Output of a DFT surrogate for possibly hypothetical materials:

When amorphous Ag4Se44In52 is calculated with ML-r2SCAN+rVV10 (remark: a learned potential made the glass), the Young's modulus is 39.4 GPa.

We ran ML-r2SCAN+rVV10 on zirconium aluminum calcium bismuth oxide glass (Zr0.63Al0.27Ca0.07Bi0.03O1.78) (remark: a learned potential made the glass) and found that its Young's modulus is 133 GPa.